Estimated by a model fitted to DFT

At the surrogate r²SCAN+rVV10 level, P6/mmm LaCu2(10-11) on Pmmn Cu3Sn(001) shows an interfacial work of separation of 2.2 J/m^2.